# ML estimates for possibly hypothetical materials (not calculations)

With ML-r2SCAN meta-GGA, we obtain for the InP(110)/Zr interface an interface energy of -2.5 J/m². With ML-r2SCAN meta-GGA, we obtain for the AlP(110)/RuZn3 interface an interface energy of 1.0 J/m². Calculations on the Ge(111)/ScSe interface with ML-r2SCAN meta-GGA yield an interface energy of 0.2 J/m². With ML-r2SCAN meta-GGA, we obtain for the AlAs(110)/Zr2Si interface an interface energy of 0.8 J/m². Calculations on the InAlP2(110)/TaPd2 interface with ML-r2SCAN meta-GGA yield an interface energy of 0.5 J/m². With ML-r2SCAN meta-GGA, we obtain for the CdS(000-1)/NbB2 interface an interface energy of 0.3 J/m². Calculations on the AlGaN2(000-1)/Nb3Os interface with ML-r2SCAN meta-GGA yield an interface energy of 0.9 J/m². Calculations on NbN on Ga2AsSb(110) with ML-r2SCAN meta-GGA yield an interface energy of 0.7 J/m². Calculations on the Ga2AsSb(001)/Pt2Sn3 interface with ML-r2SCAN meta-GGA yield an interface energy of 0.6 J/m². With ML-r2SCAN meta-GGA, we obtain for the β-Ga2O3(-201)/NbRh3 interface an interface energy of 1.7 J/m². With ML-r2SCAN meta-GGA, we obtain for the 3C-SiC(100)/Re interface an interface energy of 2.2 J/m². With ML-r2SCAN meta-GGA, we obtain for the diamond(110)/ScGe interface an interface energy of 3.3 J/m².